ML estimates for materials that may not exist (not simulated directly)

With ML-r²SCAN+U, we obtain for Ag7Fe3O8 [P-1] a hole density of states mass of 5 m_e.
With ML-r²SCAN, we obtain for CaHf3Mg18ZnS26 [Pc] a hole density of states mass of 3.1 m_e.
Calculations on Sr6MgRu2O12 [C2/m] with ML-r²SCAN+U yield a hole density of states mass of 7 m_e.
With ML-r²SCAN+rVV10, we obtain for TlSnBrF2 [P21/m] a hole density of states mass of 2.4 m_e.